Estimates, from a fitted model

For each compound: ML-estimated Debye temperature Θ_D [K]; ML-estimated total thermal conductivity [W/(cm K)]
CuBiTe3P3 181, 0.0172
Sr1.6Ba0.4YCu3O6.85 434, 0.059
lutetium osmium phosphide LuOsP (space group Pnma) 301, 0.091
strontium zinc tin oxide Sr3ZnSnO6 400, 0.0168
Co-Cd-Au compound CoCdAu 206, 0.231
zirconium platinum germanide ZrPt2Ge 225, 0.061
lanthanum cobalt carbide LaCoC2 446, 0.061
Hf5BSi4 (space group P42/m) 408, 0.255
SiPPd5 288, 0.222
Mn2Sb0.9O0.1 (space group P4/nmm) 227, 0.0319
YbPd1.16Cu0.84Pb (space group Fm-3m) 158, 0.171
V-Nb compound V0.05Nb0.95 270, 0.352
Ta2Zn3O6.4Te1.6 262, 0.0185
Ni6Co6O 431, 0.62
cesium potassium iron selenide Cs0.249K0.581Fe1.72Se2 174, 0.0134
niobium titanium carbide Nb0.98Ti0.02C0.969 784, 0.60